Values estimated by a neural network for materials that may not exist (not simulated directly):

a-La–Ta–Ti–Nb–O (13 at.% La, 7.7 at.% Ta, 7.7 at.% Ti, 5 at.% Nb and 66.6 at.% O) was studied in ML-r²SCAN+rVV10 (remark: a learned potential made the glass), where its E-modulus equals 89 GPa. Within ML-r²SCAN+rVV10, a-SiN:H (65 at.% Si, 25 at.% N and 10 at.% H, density 2.455 g/cm³) (remark: a learned potential made the glass) is found to have an E-modulus of 135 GPa. amorphous Si39La36Al25 oxide was studied in ML-r²SCAN+rVV10 (remark: a learned potential made the glass), where its E-modulus equals 82 GPa. Within ML-r²SCAN, WAlMg metallic glass (atomic ratio W:Al:Mg = 81:15:4) (remark: a learned potential made the glass; the modulus is about 15% above a fully relaxed glass's) is found to have an E-modulus of 206 GPa. Within ML-r²SCAN+rVV10, amorphous Al38Si28Cu23Y11 oxide (remark: a learned potential made the glass) is found to have an E-modulus of 99 GPa. a-Zn–Zr–Hf–In–O (14.5 at.% Zn, 9.4 at.% Zr, 8.6 at.% Hf, 6.7 at.% In and 60.7 at.% O) was studied in ML-r²SCAN+rVV10 (remark: a learned potential made the glass), where its E-modulus equals 117 GPa. amorphous Sb11Al62Se27 was studied in ML-r²SCAN+rVV10 (remark: a learned potential made the glass), where its E-modulus equals 61 GPa. a-Nb–Hf–Zr–O–N (21.7 at.% Nb, 8.7 at.% Hf, 1.9 at.% Zr, 52.1 at.% O and 15.6 at.% N) was studied in ML-r²SCAN+rVV10 (remark: a learned potential made the glass), where its E-modulus equals 123 GPa.